Estimates for ideal, clean interfaces

hexagonal Nb$_4$AlC$_3$ (0001) on a full-Heusler Co$_2$FeAl (100) substrate by ML-r²SCAN+rVV10 -> work of separation W$_{sep}$ 5.2 J/m²
B2 SmRh (110) on a hexagonal Nb$_3$S$_4$ (10$\bar{1}$0) substrate by ML-r²SCAN+rVV10 -> work of separation W$_{sep}$ 2.2 J/m²
hexagonal Ta$_5$N$_6$ (10$\bar{1}$0) on a cubic LiCl (100) substrate by ML-r²SCAN+rVV10 (remark: this method failed a lab check: work of separation) -> work of separation W$_{sep}$ 1.2 J/m²
cubic TbHg (110) on a tetragonal Pt$_2$Si (100) substrate by ML-r²SCAN+rVV10 -> work of separation W$_{sep}$ 3 J/m²
cubic LaRh$_2$ (110) on a rhombohedral KPrO$_2$ (10$\bar{1}$4) substrate by ML-r²SCAN+rVV10 (remark: this method failed a lab check: work of separation) -> work of separation W$_{sep}$ 1.1 J/m²
cubic ZrRh$_3$ (110) on a monoclinic Ba$_2$ZnO$_3$ (001) substrate by ML-r²SCAN+rVV10 (remark: this method failed a lab check: work of separation) -> work of separation W$_{sep}$ 1.7 J/m²
RhSi (001) (FeSi type) with a TiN (001) overlayer by ML-r²SCAN+rVV10 (remark: this method has passed no lab check, and failed one on pairs that react) -> work of separation W$_{sep}$ 1.8 J/m²
rhombohedral MoB$_2$ (10$\bar{1}$4) on a face-centered cubic Pt (100) substrate by ML-r²SCAN+rVV10 -> work of separation W$_{sep}$ 4.6 J/m²
tetragonal TiAl$_3$ (112) on a monoclinic AlNbO$_4$ (20$\bar{1}$) substrate by ML-r²SCAN+rVV10 (remark: this method failed a lab check: work of separation) -> work of separation W$_{sep}$ 0.8 J/m²
t-HfO$_2$ (001) on a rhombohedral Ge$_4$As$_2$Te$_7$ (0001) substrate by ML-r²SCAN+rVV10 -> work of separation W$_{sep}$ 0.3 J/m²
P4/mmm PdHg(110) on Pnma Ni2Si(101) by ML-r²SCAN+rVV10 -> work of separation W$_{sep}$ 2.9 J/m²
hexagonal Re (0001) on an orthorhombic Cr$_3$C$_2$ (001) substrate by ML-r²SCAN+rVV10 -> work of separation W$_{sep}$ 5.2 J/m²
Cmcm YSi(111) on Im-3m Fe(100) by ML-r²SCAN+rVV10 -> work of separation W$_{sep}$ 3.7 J/m²
cubic HoTl (100) on a cubic TiIr$_3$ (110) substrate by ML-r²SCAN+rVV10 -> work of separation W$_{sep}$ 4.8 J/m²
cubic Fe (100) on a cubic CrN (100) substrate by ML-r²SCAN+rVV10 (remark: this method failed a lab check: work of separation) -> work of separation W$_{sep}$ 3.6 J/m²
cubic LiBr (100) on a monoclinic Ga$_2$O$_3$ (100) substrate by ML-r²SCAN+rVV10 -> work of separation W$_{sep}$ 0.3 J/m²